Surrogate-model predictions

According to ML-predicted HSE06, a complex of a single I atom replacing N and a single Cl atom replacing N at nearest-neighbour separation in wurtzite GaN (P63mc) has a binding energy (positive if they attract) (Cl_N(+2) + I_N(0) → Cl_N–I_N(+2)) of 0.07 eV. At the ML-predicted DFT-HSE06 level, the vanadium interstitial neighboring substitutional magnesium on the hafnium site in monoclinic hafnium dioxide (remark: shallow levels aren't counted) shows a transition level above valence band (+3/+1) of 0.48 eV. At the estimated HSE06 level, Bi in place of one C atom next to a S_C substitution in cubic diamond (C) shows a binding energy (positive if they attract) (Fermi level at the valence band's top) of -2.74 eV. According to estimated HSE06, Ag on Al's site next to a vacancy of Al in θ-Al2O3 has a E_B (neutral) of 1.06 eV. At the ML-HSE06 level, the +1 state of interstitially diffusing Sc in LaAlO3 (rhombohedral) shows a diffusion barrier of 1.21 eV. According to ML-estimated HSE06, one Ga atom in place of a host Zn atom as a nearest neighbour of substitutional C on the O site in wurtzite ZnO (P63mc) has a binding energy (positive if they attract) (C_O(+2) + Ga_Zn(+1) → C_O–Ga_Zn(+3)) of -0.95 eV. At the surrogate HSE06 level, the Ga_Cd-S_Te complex in zinc-blende CdTe shows a binding energy with the Fermi level at the valence band's top of 0.01 eV. At the estimated HSE06 level, a complex of Cl at a site normally held by C and one Sn atom in place of a host C atom at nearest-neighbour separation in 4H-SiC shows a E_B (neutral) of 0.17 eV.